# Output of a DFT surrogate for possibly hypothetical materials (not simulated directly)

an ML model of a dielectric-dependent hybrid with spin–orbit coupling run on junction between LaAl₀.₂₅Sc₀.₇₅O₃ and KTaO₃, coherently strained to (001)-oriented LaAl₀.₂₅Sc₀.₇₅O₃ (remark: this method failed a lab check) finished: conduction band step from LaAl₀.₂₅Sc₀.₇₅O₃ to KTaO₃ = -2.6 eV
an ML model of a dielectric-dependent hybrid with spin–orbit coupling run on junction between β-Al₀.₇₅Ga₁.₂₅O₃ and β-AlGaO₃, coherently strained to (001)-oriented β-Al₀.₂₅Ga₁.₇₅O₃ (remark: this method failed a lab check) finished: conduction band step from β-Al₀.₇₅Ga₁.₂₅O₃ to β-AlGaO₃ = 0.3 eV
an ML model of a dielectric-dependent hybrid with spin–orbit coupling run on NaSbO3/KTa0.25Nb0.75O3 on KTaO3(001) (remark: this method failed a lab check) finished: conduction band step from NaSbO₃ to KTa₀.₂₅Nb₀.₇₅O₃ = 0.8 eV
an ML model of a dielectric-dependent hybrid with spin–orbit coupling run on junction between KNbO₃ and Ba₀.₅Pb₀.₅Hf₀.₇₅Sn₀.₂₅O₃, coherently strained to (001)-oriented KTa₀.₅Nb₀.₅O₃ (remark: this method failed a lab check) finished: conduction band step from KNbO₃ to Ba₀.₅Pb₀.₅Hf₀.₇₅Sn₀.₂₅O₃ = 1.7 eV
an ML model of a dielectric-dependent hybrid with spin–orbit coupling run on junction between β-Al₁.₅Ga₀.₅O₃ and β-Ga₂O₃, coherently strained to (010)-oriented β-Al₀.₂₅Ga₁.₇₅O₃ (remark: this method failed a lab check) finished: conduction band step from β-Al₁.₅Ga₀.₅O₃ to β-Ga₂O₃ = -1.5 eV
an ML model of a dielectric-dependent hybrid with spin–orbit coupling run on junction between CaSnO₃ and SrSnO₃, coherently strained to (001)-oriented SrTiO₃ (remark: this method failed a lab check) finished: conduction band step from CaSnO₃ to SrSnO₃ = -0.4 eV
an ML model of a dielectric-dependent hybrid with spin–orbit coupling run on junction between PbHf₀.₂₅Sn₀.₇₅O₃ and LaAl₀.₂₅Lu₀.₇₅O₃, coherently strained to (001)-oriented PbHf₀.₂₅Sn₀.₇₅O₃ (remark: this method failed a lab check) finished: conduction band step from PbHf₀.₂₅Sn₀.₇₅O₃ to LaAl₀.₂₅Lu₀.₇₅O₃ = 2.6 eV
an ML model of a dielectric-dependent hybrid with spin–orbit coupling run on junction between LaAlO₃ and K₀.₅Ag₀.₅TaO₃, coherently strained to (001)-oriented LaScO₃ (remark: this method failed a lab check) finished: conduction band step from LaAlO₃ to K₀.₅Ag₀.₅TaO₃ = -1.4 eV
an ML model of a dielectric-dependent hybrid with spin–orbit coupling run on junction between KTaO₃ and La₀.₅Bi₀.₅ScO₃, coherently strained to (001)-oriented Ba₀.₅Ca₀.₅SnO₃ (remark: this method failed a lab check) finished: conduction band step from KTaO₃ to La₀.₅Bi₀.₅ScO₃ = 1.0 eV
an ML model of a dielectric-dependent hybrid with spin–orbit coupling run on junction between Sr₀.₅Pb₀.₅Zr₀.₇₅Ti₀.₂₅O₃ and LaScO₃, coherently strained to (001)-oriented AgNbO₃ (remark: this method failed a lab check) finished: conduction band step from Sr₀.₅Pb₀.₅Zr₀.₇₅Ti₀.₂₅O₃ to LaScO₃ = 1.9 eV
an ML model of a dielectric-dependent hybrid with spin–orbit coupling run on junction between Sr₀.₅Ca₀.₅Hf₀.₂₅Sn₀.₇₅O₃ and SrZrO₃, coherently strained to (001)-oriented Sr₀.₅Ca₀.₅SnO₃ (remark: this method failed a lab check) finished: conduction band step from Sr₀.₅Ca₀.₅Hf₀.₂₅Sn₀.₇₅O₃ to SrZrO₃ = 0.6 eV
an ML model of a dielectric-dependent hybrid with spin–orbit coupling run on junction between β-Ga₂O₃ and β-Al₁.₅Ga₀.₅O₃, coherently strained to (2̄01)-oriented β-Ga₂O₃ (remark: this method failed a lab check) finished: conduction band step from β-Ga₂O₃ to β-Al₁.₅Ga₀.₅O₃ = 1.2 eV
an ML model of a dielectric-dependent hybrid with spin–orbit coupling run on LaGaO3/Sr0.5Pb0.5SnO3 on PbHf0.75Ti0.25O3(001) (remark: this method failed a lab check) finished: conduction band step from LaGaO₃ to Sr₀.₅Pb₀.₅SnO₃ = -1.7 eV
an ML model of a dielectric-dependent hybrid with spin–orbit coupling run on PbSn0.25Ti0.75O3/PbHf0.5Ge0.5O3 on Sr0.5Pb0.5TiO3(001) (remark: this method failed a lab check) finished: conduction band step from PbSn₀.₂₅Ti₀.₇₅O₃ to PbHf₀.₅Ge₀.₅O₃ = 0.6 eV
an ML model of a dielectric-dependent hybrid with spin–orbit coupling run on junction between β-Al₀.₂₅In₀.₅Ga₁.₂₅O₃ and β-Al₀.₇₅In₀.₅Ga₀.₇₅O₃, coherently strained to (010)-oriented β-Ga₂O₃ (remark: this method failed a lab check) finished: conduction band step from β-Al₀.₂₅In₀.₅Ga₁.₂₅O₃ to β-Al₀.₇₅In₀.₅Ga₀.₇₅O₃ = 0.3 eV
an ML model of a dielectric-dependent hybrid with spin–orbit coupling run on K0.5Ag0.5NbO3/SrZr0.25Hf0.75O3 on LaYO3(001) (remark: this method failed a lab check) finished: conduction band step from K₀.₅Ag₀.₅NbO₃ to SrZr₀.₂₅Hf₀.₇₅O₃ = 2.8 eV